(0001) rhombohedral MgCrF<sub>6</sub> surface (R-3), from the bulk band edges | ML-HSE06 | VBM depth below vacuum: 11.0 eV
Nb2Mo2O11 (P21212), (001) surface, from the bulk band edges | ML-HSE06 | VBM depth below vacuum: 9.2 eV
BaPtH6 (R-3m), (01-12) face, from the bulk band edges | ML-HSE06 | VBM depth below vacuum: 6.4 eV
triclinic SrCuO<sub>2</sub>(O<sub>2</sub>) (P-1), (2 0 1)-oriented surface, from the bulk band edges | ML-HSE06 | VBM depth below vacuum: 6.4 eV
(1 1 4) tetragonal AgIn<sub>3</sub>As<sub>2</sub>Se<sub>2</sub> surface (P-4m2), from the bulk band edges | ML-HSE06 | VBM depth below vacuum: 5.5 eV
(2 1 0) orthorhombic BaZnCl<sub>4</sub> surface (Pnma), from the bulk band edges | ML-r2SCAN | VBM depth below vacuum: 7.8 eV
(0 0 1) orthorhombic Mg<sub>2</sub>TeSe<sub>5</sub> surface (Cmcm), from the bulk band edges | ML-HSE06 | VBM depth below vacuum: 5.7 eV
(0 1 0) monoclinic Zn<sub>2</sub>P<sub>2</sub>O<sub>7</sub> surface (C2/m), from the bulk band edges | ML-HSE06 | VBM depth below vacuum: 8.1 eV
(1 1 1) triclinic C<sub>18</sub>H<sub>32</sub>FeN<sub>2</sub>O<sub>8</sub>P<sub>2</sub> surface (P-1), from the bulk band edges | ML-HSE06 | VBM depth below vacuum: 5.0 eV
(1 0 0) orthorhombic Tl<sub>3</sub>F<sub>5</sub> surface (Pnma), from the bulk band edges | ML-r2SCAN | VBM depth below vacuum: 6.6 eV
(2 0 -1) monoclinic Sc<sub>2</sub>ZnSeS<sub>5</sub> surface (C2/c), from the bulk band edges | ML-HSE06 | VBM depth below vacuum: 6.1 eV
(0001) hexagonal Ba<sub>3</sub>MgTa<sub>2</sub>O<sub>9</sub> surface (P6<sub>3</sub>/mmc), from the bulk band edges | ML-r2SCAN | VBM depth below vacuum: 4.3 eV
Ag2ZnSiO4 (Pc), (001) surface, from the bulk band edges | ML-HSE06 | VBM depth below vacuum: 6.9 eV
(1 0 2) tetragonal LiBaSb surface (P4/nmm), from the bulk band edges | ML-r2SCAN | VBM depth below vacuum: 3.3 eV
Ag2GeTeSe2 (Imm2), (011) surface, from the bulk band edges | ML-HSE06 | VBM depth below vacuum: 5.5 eV
(1 1 -1) monoclinic SrSiO<sub>3</sub> surface (C2/c), from the bulk band edges | ML-HSE06 | VBM depth below vacuum: 7.8 eV
TlNa2BO3 (Pmmn), (010) surface, from the bulk band edges | ML-HSE06 | VBM depth below vacuum: 5.0 eV
(1 1 2) orthorhombic SrCa<sub>2</sub>PdO<sub>5</sub> surface (Immm), from the bulk band edges | ML-HSE06 | VBM depth below vacuum: 6.0 eV
(0 0 1) triclinic Ga<sub>3</sub>Se<sub>4</sub> surface (P-1), from the bulk band edges | ML-HSE06 | VBM depth below vacuum: 5.9 eV
CsHf3AlCl16 (C2/c), (001) face, from the bulk band edges | ML-r2SCAN+rVV10 | VBM depth below vacuum: 7.9 eV
(0 1 1) orthorhombic Ba<sub>4</sub>MgSi<sub>2</sub>N<sub>6</sub> surface (Fddd), from the bulk band edges | ML-HSE06 | VBM depth below vacuum: 2.2 eV
(20-25) rhombohedral NaMn<sub>3</sub>O<sub>7</sub> surface (R-3), from the bulk band edges | ML-HSE06 | VBM depth below vacuum: 7.6 eV
(02-21) rhombohedral Pd<sub>3</sub>As<sub>2</sub>S<sub>6</sub> surface (R3), from the bulk band edges | ML-HSE06 | VBM depth below vacuum: 6.2 eV
Li4Sr3Si2N6 (C2/m), (001) surface, from the bulk band edges | ML-r2SCAN | VBM depth below vacuum: 2.1 eV
(11-20) rhombohedral MgFeO<sub>2</sub> surface (R-3m), from the bulk band edges | ML-r2SCAN+U | VBM depth below vacuum: 3.8 eV
(1 0 0) orthorhombic La<sub>2</sub>ZrS<sub>5</sub> surface (Pnma), from the bulk band edges | ML-r2SCAN | VBM depth below vacuum: 5.1 eV
Tl2CeCl6 (P21/c), (100) face, from the bulk band edges | ML-r2SCAN+rVV10 | VBM depth below vacuum: 7.1 eV
(0 1 -1) triclinic AuAsS<sub>4</sub> surface (P-1), from the bulk band edges | ML-HSE06 | VBM depth below vacuum: 6.4 eV
(1 0 0) monoclinic Rb<sub>3</sub>NdV<sub>2</sub>O<sub>8</sub> surface (P2<sub>1</sub>/m), from the bulk band edges | ML-r2SCAN (remark: 4f levels left out) | VBM depth below vacuum: 5.0 eV
MgZrS3 (R-3), (10-10) surface, from the bulk band edges | ML-HSE06 | VBM depth below vacuum: 6.7 eV
(0 1 1) orthorhombic Mg<sub>2</sub>Zn<sub>3</sub>SeS<sub>4</sub> surface (Imm2), from the bulk band edges | ML-r2SCAN | VBM depth below vacuum: 6.4 eV
(1 0 1) monoclinic NiTi<sub>3</sub>O<sub>7</sub> surface (P2<sub>1</sub>/m), from the bulk band edges | ML-HSE06 | VBM depth below vacuum: 8.0 eV